Surrogate-model predictions

## zinc-blende GaAs (space group F-43m), Cu on Ga's site next to interstitial F
estimated DFT-HSE06 results
binding energy for neutral pair from neutral constituents (> 0 is attractive): 0.73 eV

## 2H-WSe2 (space group P63/mmc), Cd on W's site next to Mo on W's site
estimated DFT-HSE06 results
binding energy for (Cd_W-Mo_W)[2-] from Cd_W[2-] + Mo_W[0] (> 0 is attractive): -0.1 eV

## alpha-SnO (space group P4/nmm), Ta-for-Sn substitution neighboring Cr in an interstitial position
ML-predicted DFT-HSE06 results
remark: shallow levels aren't counted
(2+/+) thermodynamic transition level above the valence band edge: 0.29 eV

## C (space group Fd-3m), Cl on C's site next to interstitial O
ML-predicted DFT-HSE06 results
binding energy for (Cl_C-O_i)[+] from Cl_C[+] + O_i[0] (> 0 is attractive): 3.7 eV

## hexagonal La2O3, Al-for-La substitution neighboring a Ca-for-La substitution
ML-DFT-HSE06 results
binding energy for (Al_La-Ca_La)[-] from Al_La[0] + Ca_La[-] (> 0 is attractive): 0.12 eV

## zinc-blende InP (space group F-43m), Na-for-In substitution neighboring a vacancy on the In sublattice
estimated DFT-HSE06 results
binding energy for (Na_In-V_In)[0] from Na_In[0] + V_In[0] (> 0 is attractive): 1.48 eV

## TiC (space group Fm-3m), Sn migration by the vacancy mechanism, rock-salt, on Ti's site, paired with a vacancy of Ti
ML-DFT-r2SCAN results
migration barrier: 5.28 eV

## monoclinic ZrO2 (space group P2_1/c), vacancy on the Zr sublattice neighboring Be in an interstitial position
ML-predicted DFT-HSE06 results
remark: shallow levels aren't counted
(0/2-) thermodynamic transition level above the valence band edge: 1.52 eV

## InGaZnO4 (space group P2/m), Ca-for-Zn substitution neighboring a Na-for-In substitution, chemically ordered alloy
ML-DFT-HSE06 results
remark: shallow levels aren't counted
(0/-) thermodynamic transition level above the valence band edge: 0.67 eV

## α-Al2O3 (space group R-3c), Cl-for-O substitution neighboring a Sn-for-Al substitution
ML-estimated DFT-HSE06 results
binding energy for (Cl_O-Sn_Al)[2+] from Cl_O[+] + Sn_Al[+] (> 0 is attractive): -0.41 eV

## cubic Sc2O3, C-for-Sc substitution neighboring Cr in an interstitial position
surrogate DFT-HSE06 results
remark: shallow levels aren't counted
(2+/+) thermodynamic transition level above the valence band edge: 3.25 eV

## Y2O3 (space group Ia-3), S interstitial migration, bixbyite, charge state -2
ML-DFT-HSE06 results
migration barrier: 1.71 eV